Approximate values from a learned model (not calculations)

ML-r2SCAN with HSE06's shift predicts that amorphous 54SiO2–25.5Ga2O3–20.4Al2O3 (mol%) (remark: a learned potential made the glass; this method failed a lab check) has an estimated optical band gap (Tauc) of 4.69 eV.
ML-r2SCAN with HSE06's shift predicts that amorphous 60Ta2O5–40ZnO (mol%) (remark: a learned potential made the glass; this method failed a lab check) has an estimated optical band gap (Tauc) of 4.70 eV.